Surrogate-model predictions

Formula	Functional	Remark	Result
P-31m Ta2N(10-10) on Pnma ZrGe(010)	ML-r2SCAN+rVV10	-	work per unit area to separate the interface into two free surfaces 3.59 J/m2
ScAl3 (111) on Co2FeAl (110)	ML-r2SCAN+rVV10	-	work per unit area to separate the interface into two free surfaces 3.45 J/m2
Ni3Sn4 (001) on CaAg (010)	ML-r2SCAN+rVV10	-	work per unit area to separate the interface into two free surfaces 1.61 J/m2
R3m BaTiO3(11-20) on Fd-3m MgAl2O4(110)	ML-r2SCAN+rVV10	-	work per unit area to separate the interface into two free surfaces 2.63 J/m2
SrZrN2 (10-14) on AgI (110)	ML-r2SCAN+rVV10	-	work per unit area to separate the interface into two free surfaces 0.68 J/m2
Pt (110) on RuAl (111)	ML-r2SCAN+rVV10	-	work per unit area to separate the interface into two free surfaces 5.05 J/m2
TaP (001) on NiO (100)	ML-r2SCAN+rVV10	this method failed a lab check: work of separation	work per unit area to separate the interface into two free surfaces 1.77 J/m2
Sn (110) on NaAlF4 (010)	ML-r2SCAN+rVV10	this method failed a lab check: work of separation	work per unit area to separate the interface into two free surfaces 0.22 J/m2
P63/mmc Co(0001) on Pm-3m NdZn(110)	ML-r2SCAN+rVV10	-	work per unit area to separate the interface into two free surfaces 3.13 J/m2
MgAl2O4 (111) on ZrSe2 (0001)	ML-r2SCAN+rVV10	-	work per unit area to separate the interface into two free surfaces 0.81 J/m2
NbB2 (10-11) on FeNi3 (111)	ML-r2SCAN+rVV10	-	work per unit area to separate the interface into two free surfaces 4.27 J/m2
FePd (101) on Rh2P (111)	ML-r2SCAN+rVV10	-	work per unit area to separate the interface into two free surfaces 2.95 J/m2
Nb5Te4 (100) on Nb3Te4 (10-10)	ML-r2SCAN+rVV10	-	work per unit area to separate the interface into two free surfaces 1.13 J/m2
Zn (0001)/X2 oxyorthosilicate-structured Y2SiO5 (−111) interface	ML-r2SCAN+rVV10	this method failed a lab check: a work of adhesion's change between two substrates	reversible work per unit area to separate the interface into two free surfaces 0.75 J/m2
Al (001)/FeB-structured HfSi (111) interface	ML-r2SCAN+rVV10	this method has passed no lab check, and failed one on pairs that react	reversible work per unit area to separate the interface into two free surfaces 2.44 J/m2
NiAl (110)/V-terminated cubic perovskite-structured SrVO3 (001) interface	ML-r2SCAN+rVV10	this method has passed no lab check, and failed one on pairs that react	reversible work per unit area to separate the interface into two free surfaces 1.49 J/m2
V2AlC (10-10) on Ag3AsS3 (11-20)	ML-r2SCAN+rVV10	this method failed a lab check: work of separation	work per unit area to separate the interface into two free surfaces 1.41 J/m2
CoGa (110) on YB4 (100)	ML-r2SCAN+rVV10	-	work per unit area to separate the interface into two free surfaces 2.47 J/m2
KO (010) on NiO (100)	ML-r2SCAN+rVV10	-	work per unit area to separate the interface into two free surfaces 0.57 J/m2
Y2C3 (100) on MgGeP2 (001)	ML-r2SCAN+rVV10	this method failed a lab check: work of separation	work per unit area to separate the interface into two free surfaces 2.39 J/m2
LiTa3O8 (110) on Ba2ZrS4 (001)	ML-r2SCAN+rVV10	-	work per unit area to separate the interface into two free surfaces 0.48 J/m2
Fm-3m PaN(111) on Fm-3m Na2Te(111)	ML-r2SCAN+rVV10	this method failed a lab check: work of separation	work per unit area to separate the interface into two free surfaces 0.65 J/m2
cubic ZrO2 (111) on K2PtCl6 (111)	ML-r2SCAN+rVV10	-	work per unit area to separate the interface into two free surfaces 0.45 J/m2
TiSi2 (001) (Fddd) on RuGa2 (010)	ML-r2SCAN+rVV10	this method failed a lab check: work of separation	work per unit area to separate the interface into two free surfaces 3.68 J/m2